Properties predicted by machine learning for materials that may not exist (not calculations).

At the ML-r²SCAN level, HfZr₂Ni₄As₄ in No. 6 shows a formation enthalpy with spin-orbit coupling of -0.83 eV/atom.
According to ML-r²SCAN, Sc₄PdC₂ in No. 63 has a spectral width of the indefinite-permittivity range of 0.000 eV.
According to ML-r2SCAN+rVV10 shifted to the HSE06 gap, BaTa2Pb3S13 in P-1 has a η_max of an ideal 0.5 μm thick solar cell (direct transitions only) of 17.2 %.
According to ML-r2SCAN with HSE06 band edges, the interface between Pt₃In and AlP (001) (remark: this method failed a lab check) has a Schottky barrier to the valence band of 1.39 eV.
At the ML-r2SCAN+rVV10 level, AsI in No. 2 shows a phonon contribution to the Helmholtz free energy (T = 200 K) of -21.1 meV per atom.
According to ML-r2SCAN+rVV10, ordered SnSe₀.₈S₀.₂ in No. 139 has an ε″ (interband, 2 eV) of 41.2.
According to ML-r²SCAN, SrScZrN₃ in No. 51 has a Young's modulus of 214 GPa.
According to ML-r2SCAN with spin–orbit coupling, C₁₈H₃₈N₄Se₇ in No. 5 has a CB spin splitting of 0.3 meV.